Surrogate-model predictions for materials that may not exist (not calculations):

TiNbPt2 (space group Cmmm, #65) / ML-DFT (r2SCAN) / bulk resistivity × electron mean free path 9.4 ×10⁻¹⁶ Ω m²
LiO2 (space group I4/mmm) / ML-DFT (r2SCAN) / bulk resistivity × electron mean free path 30.6 ×10⁻¹⁶ Ω m²
Ba2Al5Ga3SiRu3 (space group P-3m1, #164) / ML-DFT (r2SCAN) / bulk resistivity × electron mean free path 19.0 ×10⁻¹⁶ Ω m²
Ca6Pr9TiCu18 (space group Amm2, #38) / ML-DFT (r2SCAN) / bulk resistivity × electron mean free path 25.8 ×10⁻¹⁶ Ω m²
ZrTa6Mo2 (space group P-3m1) / ML-DFT (r2SCAN) / bulk resistivity × electron mean free path 8.1 ×10⁻¹⁶ Ω m²
ScNbFe (space group P2/c, #13) / ML-DFT (r2SCAN) / bulk resistivity × electron mean free path 24.8 ×10⁻¹⁶ Ω m²
Sn6AgSe2 (space group P4/mbm, #127) / ML-DFT (r2SCAN) / bulk resistivity × electron mean free path 20.9 ×10⁻¹⁶ Ω m²
Nd4SbS5 (space group I4/m, #87) / ML-DFT (r2SCAN) / bulk resistivity × electron mean free path 36.5 ×10⁻¹⁶ Ω m²
HfMnN4 (space group P6/mmm, #191) / ML-DFT (r2SCAN) / bulk resistivity × electron mean free path 40.1 ×10⁻¹⁶ Ω m²
MgBiWGe (space group Pm) / ML-DFT (r2SCAN) / bulk resistivity × electron mean free path 23.8 ×10⁻¹⁶ Ω m²
Fe4Ni15Sb (space group P4/mmm, #123) / ML-DFT (r2SCAN) / bulk resistivity × electron mean free path 15.2 ×10⁻¹⁶ Ω m²
IrZnHf4 (space group C2/m, #12) / ML-DFT (r2SCAN) / bulk resistivity × electron mean free path 18.4 ×10⁻¹⁶ Ω m²
LaAg4Se8 (space group I4/mmm, #139) / ML-DFT (r2SCAN) / bulk resistivity × electron mean free path 29.8 ×10⁻¹⁶ Ω m²
ordered Hf2In0.5Ga0.5 (space group C2/m, #12) / ML-DFT (r2SCAN) / bulk resistivity × electron mean free path 17.0 ×10⁻¹⁶ Ω m²
Cr2Ni9Zn (space group P4/mmm, #123) / ML-DFT (r2SCAN) / bulk resistivity × electron mean free path 12.7 ×10⁻¹⁶ Ω m²
Ca2MgZn3Ge4 (space group P-4m2) / ML-DFT (r2SCAN) / bulk resistivity × electron mean free path 22.6 ×10⁻¹⁶ Ω m²